Please note that all values here are machine-learned estimates of the indicated method's results, not actual calculations or measurements. Some random noise has been added.

The ML-predicted HSE06 hybrid DFT prediction for the association energy (isolated defects minus complex) for neutral pair from neutral constituents of Ag on Si's site next to interstitial Mo in diamond cubic Si (Fd-3m) is 1.69 eV.
ML-predicted HSE06 hybrid DFT puts the Eb (neutral pair from neutral constituents, energy released on pairing) for hafnium at an interstitial site neighboring a fluorine substitutional on silicon in zinc-blende Si0.5Ge0.5 (alloy with ordered site occupancy) at 2.8 eV.
The neutral-interstitial binding energy that ML-predicted HSE06 hybrid DFT assigns to the defect in diamond cubic Si (Fd3̄m) made by adding an extra oxygen atom between lattice sites to the dopant-decorated vacancy C2V is about 2.6 eV.
At the ML-predicted HSE06 hybrid DFT level, the binding energy (positive if they attract) (between neutral defects) for B on Si's site next to Ni on Si's site in diamond cubic Si (Fd-3m) is -0.29 eV.
Method: ML-predicted HSE06 hybrid DFT; property: association energy for neutral pair from neutral constituents (positive if bound); structure: C on Ge's site next to In on Si's site in zinc-blende SiGe (F-43m, an ordered alloy); value: 0.95 eV.
The predicted association energy (neutral pair from neutral constituents, positive = bound) for a selenium–hydrogen defect pair (Se_Si–H_Ge) in zincblende Si0.5Ge0.5 (ordered mixed crystal), using ML-predicted HSE06 hybrid DFT, is 2.6 eV.
For interstitial Na next to interstitial Sc in diamond cubic Si (Fd-3m), we find the ML-predicted HSE06 hybrid DFT association energy (positive = bound) for neutral defects to be 1.1 eV.
With ML-predicted HSE06 hybrid DFT, the association energy (positive = bound) for neutral pair from neutral constituents for the (In_Ge + Na_Si) complex in zinc-blende Si0.5Ge0.5 (long-range-ordered alloy) is 1.6 eV.
What does ML-predicted HSE06 hybrid DFT give for the binding energy (positive if they attract) (between neutral defects) of the Ag-La pair (Ag_Ge–La_Ge) in α-Ge? 1.4 eV.
Within the ML-predicted HSE06 hybrid DFT approximation, the Eb (neutral pair from neutral constituents, isolated defects minus complex) for In on the Ge site complexed with the Li interstitial in zinc-blende SiGe (modeled as an ordered alloy) takes the value 1.5 eV.
With exchange and correlation described by ML-predicted HSE06 hybrid DFT, the E_bind (neutral pair from neutral constituents, energy released on pairing) for the indium-lithium pair (In_Ge–Li_Si) in zinc blende Si0.5Ge0.5 (No. 216, ordered mixed crystal) is 1.4 eV.
Note on Ni on Ge's site next to interstitial Mn in zinc-blende SiGe (F-43m, an ordered alloy): E_bind (neutral defects, isolated defects minus complex) with ML-predicted HSE06 hybrid DFT is 1.30 eV.
The binding energy (positive if they attract) (between neutral defects) for the Zn$_{Ge}$–O$_{Ge}$ complex in zinc blende Si$_{0.5}$Ge$_{0.5}$ (an ordered alloy), according to ML-predicted HSE06 hybrid DFT, is 1.28 eV.
